ML-DFT (r2SCAN) predicts that amorphous W36B55Si9 (remark: a learned potential made the glass) has a ΔE_f of 0.06 eV per atom.
ML-r2SCAN+rVV10 gives a-WAlSe (atomic ratio W:Al:Se = 18:15:67) (remark: a learned potential made the glass) a ΔE_f of -0.61 eV per atom.
ML-r2SCAN+rVV10 predicts that amorphous TiTa alloy (atomic ratio Ti:Ta = 88:12, density 2.456 g/cm³) (remark: a learned potential made the glass) has a ΔE_f of 0.26 eV per atom.
ML-r2SCAN+rVV10 gives a-Mg26.2Al8.4B5.8Si4O55.6 (remark: a learned potential made the glass) a ΔE_f of -2.96 eV per atom.
ML-r2SCAN+rVV10 predicts that a-InGeSe (atomic ratio In:Ge:Se = 76:8:16) (remark: a learned potential made the glass) has a ΔE_f of -0.10 eV per atom.
ML-r2SCAN+rVV10 predicts that a-AgSiS (atomic ratio Ag:Si:S = 9:45:46) (remark: a learned potential made the glass) has a ΔE_f of -0.26 eV per atom.
ML-r2SCAN+rVV10 gives a-Sc–Hf–Al–O–N (16.9 at.% Sc, 16.9 at.% Hf, 6.5 at.% Al, 41.2 at.% O and 18.5 at.% N) (remark: a learned potential made the glass) a ΔE_f of -3.03 eV per atom.
ML-r2SCAN+rVV10 gives a-B–Si–O–N (30.4 at.% B, 8.6 at.% Si, 57.3 at.% O and 3.7 at.% N) (remark: a learned potential made the glass) a ΔE_f of -2.52 eV per atom.
ML-r2SCAN+rVV10 gives a-Y13.4P11.7Al10.2O64.7 (remark: a learned potential made the glass) a ΔE_f of -3.27 eV per atom.
ML-r2SCAN+rVV10 gives amorphous Hf74N21Y5 oxide (remark: a learned potential made the glass) a ΔE_f of -3.42 eV per atom.
ML-r2SCAN+rVV10 predicts that amorphous Y94Fe6 at 3.399 g/cm³ (remark: a learned potential made the glass) has a ΔE_f of 0.22 eV per atom.
ML-r2SCAN+rVV10 gives amorphous Ge26S47Te27 (remark: a learned potential made the glass) a ΔE_f of -0.16 eV per atom.
ML-r2SCAN+rVV10 gives amorphous Sn40Sc31S29 (remark: a learned potential made the glass) a ΔE_f of -0.82 eV per atom.
ML-r2SCAN+rVV10 gives amorphous Fe71Mo29 at 2.795 g/cm³ (remark: a learned potential made the glass) a ΔE_f of 0.47 eV per atom.
ML-r2SCAN+rVV10 predicts that amorphous Ni64Hf18La18 oxide (remark: a learned potential made the glass) has a ΔE_f of -2.53 eV per atom.
ML-r2SCAN+rVV10 gives a-GeTeS (atomic ratio Ge:Te:S = 64:12:24) (remark: a learned potential made the glass) a ΔE_f of 0.01 eV per atom.
ML-r2SCAN+rVV10 gives a-Ge–Mg–O–N (24.7 at.% Ge, 19.4 at.% Mg, 29.6 at.% O and 26.2 at.% N) (remark: a learned potential made the glass) a ΔE_f of -1.47 eV per atom.
ML-DFT (r2SCAN) predicts that amorphous CuNbSi alloy (atomic ratio Cu:Nb:Si = 58:19:23) (remark: a learned potential made the glass) has a ΔE_f of -0.09 eV per atom.
ML-r2SCAN+rVV10 predicts that a-Hf22.4Al11.7La1.4O64.5 (remark: a learned potential made the glass) has a ΔE_f of -3.59 eV per atom.
ML-r2SCAN+rVV10 predicts that amorphous In71Mo29 oxide (remark: a learned potential made the glass) has a ΔE_f of -1.97 eV per atom.
ML-r2SCAN+rVV10 predicts that amorphous Zr60Hf24Ge14Si2 oxide (remark: a learned potential made the glass) has a ΔE_f of -3.40 eV per atom.
ML-r2SCAN+rVV10 predicts that a-Te20.7Sn9.3Ge3.3O66.7 (remark: a learned potential made the glass) has a ΔE_f of -1.35 eV per atom.
ML-r2SCAN+rVV10 gives amorphous As36Te52Se12 (remark: a learned potential made the glass) a ΔE_f of 0.09 eV per atom.
ML-r2SCAN+rVV10 predicts that amorphous S91Sn5Hf4 oxide (remark: a learned potential made the glass) has a ΔE_f of -1.75 eV per atom.
ML-DFT (r2SCAN) gives amorphous FeSi alloy (atomic ratio Fe:Si = 64:36) (remark: a learned potential made the glass) a ΔE_f of -0.11 eV per atom.
ML-r2SCAN+rVV10 gives a-CoBiNH (atomic ratio Co:Bi:N:H = 32:14:43:11, density 2.571 g/cm³) (remark: a learned potential made the glass) a ΔE_f of 0.13 eV per atom.
ML-r2SCAN+rVV10 gives amorphous SrNi alloy (atomic ratio Sr:Ni = 69:31, density 2.935 g/cm³) (remark: a learned potential made the glass) a ΔE_f of 0.14 eV per atom.
ML-r2SCAN+rVV10 predicts that amorphous As16Si12Sb6Te66 (remark: a learned potential made the glass) has a ΔE_f of 0.06 eV per atom.
ML-DFT (r2SCAN) predicts that amorphous Fe48Zr32Cu20 (remark: a learned potential made the glass) has a ΔE_f of 0.06 eV per atom.
ML-r2SCAN+rVV10 predicts that a-Si19.5La7.2Y6.1Al3.2O63.9 (remark: a learned potential made the glass) has a ΔE_f of -3.34 eV per atom.
ML-r2SCAN+rVV10 predicts that a-GeTeSe (atomic ratio Ge:Te:Se = 73:11:16) (remark: a learned potential made the glass) has a ΔE_f of 0.10 eV per atom.
ML-r2SCAN+rVV10 predicts that amorphous In67Hf24Mo9 oxide (remark: a learned potential made the glass) has a ΔE_f of -2.36 eV per atom.